- ZnPtAgAu intermetallic (No. 216): ML-r²SCAN average interband dielectric loss factor ε″ over the 800–2500 nm band 18
- RbNbH2Cl8 (No. 2): ML-HSE06+D3 predicted electronic band gap Eg with SOC included 3.4 eV
- Ca3Zn4Si2Se3S8 (No. 9): ML-r2SCAN+rVV10 predicted logarithmic volume derivative of the minimum direct bandgap -0.6 eV
- ZrPd4In2 intermetallic (No. 136): ML-revTPSS density 10 g/cc